Estimated by a model fitted to DFT

ML-predicted r²SCAN+rVV10 gives a Cmcm YSi (001)/P6/mmm ScB₂ (101̄1) stack a work of separation per unit area of 2.07 J/m2.
ML-predicted r²SCAN+rVV10 predicts that a R3̄m MoB₂ (101̄4)/Fm3̄m TiN (100) stack has a work of separation per unit area of 2.41 J/m2.